These calculated values have been blurred a little, so none is exact

Task: estimate the approximate DFT-HSE06 result for Sr_Hf–In_Hf in m-HfO₂ (remark: the host may rearrange around In_Hf–Sr_Hf(0); the host may rearrange around In_Hf–Sr_Hf(-1)).
Answer: (−/0) CTL below the CBM 4.96 eV